formula; space group; system; method; heat capacity weighted anharmonic linewidth percent of frequency
Ac2NBr2F; P-1; at 300 K; ML-r²SCAN+rVV10; 2.28
K₂Zn₃S₄; Pmmm; absolute temperature 300 K; ML-r2SCAN; 4.82
NaMgSiO₃(OH); P2₁2₁2₁; absolute temperature 300 K; ML-r2SCAN; 2.96
AlSbSeS₃; P1; absolute temperature 300 K; ML-r2SCAN; 1.30